Estimates for ideal, clean interfaces

With surrogate r²SCAN+rVV10, we obtain for tetragonal palladium sulfide (001) with a tetragonal ruthenium dioxide (100) overlayer (remark: this method failed a lab check: work of separation) a W_sep of 0.82 J m⁻².
Calculations on tetragonal lithium cyanamide (101) with a cubic scandium trialuminide (110) overlayer with surrogate r²SCAN+rVV10 (remark: this method failed a lab check: work of separation) yield a W_sep of 0.64 J m⁻².
With surrogate r²SCAN+rVV10, we obtain for Pmc21 AlGaN2(100) [wurtzite (11-20)] on R-3c CaCO3(10-14) a W_sep of 1.18 J m⁻².
Calculations on cubic cobalt(II,III) oxide (100) with a cubic gold(100) overlayer with surrogate r²SCAN+rVV10 (remark: this method failed a lab check: work of separation) yield a W_sep of 1.63 J m⁻².
Calculations on P-3m1 Co2AlSi2(11-20) on Pm-3m TbHg(111) with surrogate r²SCAN+rVV10 yield a W_sep of 2.47 J m⁻².
Calculations on rhombohedral molybdenum disulfide (0001) with a tetragonal diplatinum silicide (112) overlayer with surrogate r²SCAN+rVV10 (remark: this method failed a lab check: work of separation) yield a W_sep of 0.68 J m⁻².
Calculations on Pnnm CaCl2(100) on I-42d MgSiAs2(001) with surrogate r²SCAN+rVV10 yield a W_sep of 0.64 J m⁻².
With surrogate r²SCAN+rVV10, we obtain for cubic CuAu3(110) with an orthorhombic SRO(100) overlayer a W_sep of 1.77 J m⁻².
Calculations on trigonal SrMg2As2(0001) with a rhombohedral NaTmS2(0001) overlayer with surrogate r²SCAN+rVV10 yield a W_sep of 0.6 J m⁻².
With surrogate r²SCAN+rVV10, we obtain for scandium(0001) in contact with carbon(111) (diamond structure) (remark: this method failed its lab check) a W_sep of 2.95 J m⁻².
Calculations on magnesium(0001) in contact with magnesium oxide (110) (rock salt type) with surrogate r²SCAN+rVV10 (remark: this method failed a lab check: a work of adhesion's change between two substrates) yield a W_sep of 1.49 J m⁻².
With surrogate r²SCAN+rVV10, we obtain for tetragonal AlInAs2(100) [zincblende (110)] with a cubic strontium sulfide (100) overlayer a W_sep of 0.44 J m⁻².
Calculations on trigonal CaZn2As2(0001) with a hexagonal boron nitride (0001) overlayer with surrogate r²SCAN+rVV10 yield a W_sep of 0.41 J m⁻².
Calculations on hexagonal tungsten diselenide (0001) with a rhombohedral boron subphosphide (0001) overlayer with surrogate r²SCAN+rVV10 yield a W_sep of 0.78 J m⁻².
With surrogate r²SCAN+rVV10, we obtain for rhombohedral Sr3P2O8(0001) with an orthorhombic chromium tetraboride (001) overlayer (remark: this method failed a lab check: work of separation) a W_sep of 1.16 J m⁻².
Calculations on cubic potassium magnesium hydride (110) with a cubic calcium fluoride (110) overlayer with surrogate r²SCAN+rVV10 yield a W_sep of 0.71 J m⁻².